crystal & space group & case & theory & remark & result \\
\hline
Rh2WSi & Fm-3m & - & ML-DFT (r2SCAN) & without LO-TO splitting & maximum zone-center phonon frequency (no LO-TO splitting) 247 cm⁻¹ \\
(Al$_2$O$_3$)$_{0.75}$(Na$_2$O)$_{0.25}$ glass & - & - & ML-r²SCAN+rVV10 & a learned potential made the glass & mass density (ρ) 2.78 g/cc \\
amorphous SiO$_2$–HfO$_2$ dielectric stack incorporating a layer of La–Ti–O with cation fractions of 50% La and 50% Ti & - & - & ML-DFT (r2SCAN) & a learned potential made the glass; this method failed a lab check; the HfO2 is largely crystalline & V$_{th}$ shift -0.355 V \\
LaHfSbO6 & Pnma & - & ML-DFT (r2SCAN) & - & shear modulus G 69 GPa \\
LaRh$_2$Ge & Pnma & - & ML-r²SCAN+rVV10 & - & shear modulus G 40.2 GPa \\
Li$_2$MgSi & P$\bar{4}$3m & iron-on-lithium substitution & ML-hybrid DFT (HSE06) & further charges may be stable & (+/0) level relative to the valence band maximum 0.25 eV \\
single-layer GaSe/PtTe & - & - & ML-r²SCAN+rVV10 with HSE06 band edges & this method failed a lab check & electron injection barrier 1.36 eV \\
InN(10$\bar{1}$0) [P6$_3$mc] covered by BAs(111)B [F$\bar{4}$3m] & - & - & ML-r²SCAN+rVV10 with HSE06 band edges & - & ΔE$_v$ (BAs relative to InN) 1.24 eV \\
interface of MgSe with In$_{0.1875}$Ga$_{0.8125}$As$_{0.25}$Sb$_{0.75}$ on a (110) In$_{0.25}$Ga$_{0.75}$As substrate & - & - & ML-HSE06+SOC & this method failed a lab check & ΔE$_c$ (In$_{0.1875}$Ga$_{0.8125}$As$_{0.25}$Sb$_{0.75}$ relative to MgSe) -0.43 eV \\
Ru$_3$CAs & Cmcm & - & ML-r²SCAN+rVV10 & - & E$_f$ 0.04 eV per atom \\
Hf2In6Sn3Se16 & P213 & Cr on Sn's site & ML-hybrid DFT (HSE06) & further charges may be stable & (0/-) level relative to the valence band maximum 1.02 eV \\
P-3m1 La2O3(0001) on P21/c ZrO2(111) & - & - & ML-r²SCAN+rVV10 & this method failed a lab check & work of interfacial separation 1.98 J m⁻² \\
Ga$_4$SnSb$_2$Te & I$\bar{4}$2m & interstitial calcium atom & an ML model of the study of a defect (r²SCAN+rVV10, against HSE06's band edges) & further charges may be stable & defect formation energy for a midgap Fermi level, minimized over the allowed atomic chemical potentials 2.34 eV \\
Mo$_2$SeS$_3$ & P3m1 & - & ML-r²SCAN+rVV10 & - & average linear thermal expansivity at T = 300 K 7.3 ×10⁻⁶ K⁻¹ \\
InAlAs$_2$(001)/RhPb interface & - & - & ML-DFT (r2SCAN) & - & interfacial energy γ 0.54 J m⁻² \\
CoGa$_4$ & Im$\bar{3}$m & - & ML-DFT (r2SCAN) & without LO-TO splitting & maximum zone-center phonon frequency (no LO-TO splitting) 307 cm⁻¹ \\
YMn4Cu & P4/mmm & - & ML-DFT (r2SCAN) & - & electrical resistivity at 300 K 56 μΩ cm \\
(100)-oriented Cs$_2$PbBi surface & Pbcm & - & ML-DFT (r2SCAN) & - & surface energy γ 0.18 J m⁻² \\
Sr$_3$EuIrO$_6$ & R$\bar{3}$c & neutral strontium vacancy, Sr-rich & ML-r²SCAN+U & - & energy of formation 5.76 eV \\
C$_{20}$H$_{20}$AgF$_6$P$_4$Sb & I$\bar{4}$ & - & ML-r²SCAN+rVV10 & - & average electron effective mass 3.8 m_0 \\
ZnGa$_2$Ti$_5$O$_{14}$ & P$\bar{1}$ & - & ML-r²SCAN+U & - & compression modulus 192 GPa \\
(110)-oriented Rb$_2$KTcO$_4$ surface & I$\bar{4}$ & - & ML-DFT (r2SCAN) & - & surface energy γ 0.35 J m⁻² \\
Pm-3m NbIr3(100) on Pm-3n V3Sn(100) & - & - & ML-r²SCAN+rVV10 & this method failed a lab check & work of interfacial separation 5.50 J m⁻² \\
Sc(0001) on MoO2(100) (tugarinovite structure) & - & - & ML-r²SCAN+rVV10 & this method failed a lab check & work of separation (WoS) 3.97 J m⁻² \\
NaLi$_2$TaO$_4$ & C2/c & - & ML-DFT (r2SCAN) & - & estimated energy gap 5.24 eV \\
Mg$_3$B$_7$Se$_{13}$Br & F$\bar{4}$3c & - & ML-hybrid DFT (HSE06) & - & estimated energy gap 3.15 eV \\
NiGe$_6$Ir$_3$Pt$_2$ & Imm2 & - & ML-DFT (r2SCAN) & - & estimated energy gap 0.00 eV \\
Pb(001) on SnO2-ended BaSnO3(001) (cubic perovskite structure) & - & - & ML-r²SCAN+rVV10 with HSE06 band edges & - & electron injection barrier -0.16 eV \\
Mg$_3$NiO$_4$ & P31c & - & ML-hybrid DFT (HSE06) & - & estimated energy gap 4.53 eV \\
interface of GaAs$_{0.75}$Sb$_{0.25}$ with Si$_{0.75}$Ge$_{0.25}$ on a (001) InP substrate & - & - & ML-HSE06+SOC & this method failed a lab check & ΔE$_c$ (Si$_{0.75}$Ge$_{0.25}$ relative to GaAs$_{0.75}$Sb$_{0.25}$) -0.32 eV \\
P4Pd14RhS2 & C2 & - & ML-DFT-PBEsol & - & electrical resistivity at 300 K 73 μΩ cm \\
amorphous Si84Ca16 oxynitride with 67% N & - & - & ML-DFT (r2SCAN) & a learned potential made the glass & zero-frequency dielectric constant 8.8 \\